Properties predicted by machine learning for materials that may not exist (not first-principles results):

With ML-r²SCAN, we obtain for Sn–Si–Te–Se glass (15 at.% Sn, 10 at.% Si, 27 at.% Te and 48 at.% Se) (remark: a learned potential made the glass) a DC dielectric constant of 17.1.
Calculations on lanthanum boron oxide glass (B/(La+B) = 0.49) with ML-r²SCAN (remark: a learned potential made the glass) yield a DC dielectric constant of 15.4.
Calculations on Si-Y-O-N glass (cation ratio Si:Y = 92:8, N/(N+O) = 0.77) with ML-r²SCAN (remark: a learned potential made the glass) yield a DC dielectric constant of 8.8.
Calculations on ZnGaSiInOx glass (Zn:Ga:Si:In = 49:26:21:4) with ML-r²SCAN (remark: a learned potential made the glass) yield a DC dielectric constant of 10.2.